ML-r2SCAN gives a (1 1 1)-oriented surface of PrIn2Sb [P4/mmm, tetragonal] a surface energy of 0.5 J/m2.
ML-r2SCAN predicts that a (1 1 6)-oriented surface of Sr2N2Se [I4_1/amd, tetragonal] has an ionization potential of 3.0 eV.
ML-HSE06 + spin-orbit coupling gives a gallium nitride/In0.1875Al0.5Ga0.3125N heterostructure, strained to Al0.0625Ga0.9375N (0001) (remark: this method failed a lab check) a hole barrier from the first layer into the second of 0.1 eV.
ML-r²SCAN+rVV10 predicts that K2NaC4S [I4/mmm, tetragonal] has a formation energy of -0.4 eV/atom.
ML-r²SCAN with HSE06 band edges gives the H(i) defect in palladium selenate [C2/c, monoclinic] (remark: further charges may be stable) a transition level above valence band (+1/0) of 1.0 eV.
ML-r2SCAN predicts that ScRh4P3 [P4/mmm, tetragonal] has a shear modulus of 78 GPa.
ML-r2SCAN gives KNbO2 [Cm, monoclinic] a hole mass of 0.6 m_e.
ML-r2SCAN predicts that ZrIr3 on CdSe(000-1) has an interface energy of 0.6 J/m².
ML-r²SCAN with hybrid band edges predicts that amorphous Al0.7Ge0.3O1.2N0.3 on Ge7Sn (remark: a learned potential made the glass; this method failed a lab check) has an electron barrier of 2.2 eV.
ML-HSE06 predicts that a (0 1 1)-oriented surface of LiCdTeCl [I2_12_12_1, orthorhombic] (from the bulk band edges) has an ionization potential of 6.3 eV.
ML-r2SCAN gives a W3Mn electrode on a-HfO2 (remark: a learned potential made the glass) a unrelaxed work of separation of 3.0 J/m².
ML-r²SCAN+rVV10 gives amorphous 92.3La2O3·7.7ZrO2 (remark: a learned potential made the glass) a formation energy of -3.7 eV/atom.
ML-HSE06 + spin-orbit coupling predicts that a cadmium sulfide/Ga0.9375Al0.0625Sb heterostructure, strained to InP (001) (remark: this method failed a lab check) has a hole barrier from the first layer into the second of -2.1 eV.
ML-r²SCAN+rVV10 gives Ca6Si6Sb8Te4Se3 [P3m1] a plasma frequency of 1.2 eV.
ML-r²SCAN with HSE06 band edges gives the B(Ge) defect in K2CuGeO4 [Cc, monoclinic] (remark: further charges may be stable) a transition level above valence band (0/-1) of 1.9 eV.
ML-r2SCAN predicts that the neutral v(O) defect in strontium metaniobate [C2/m, monoclinic] (O-rich growth conditions) has a formation energy of 5.8 eV.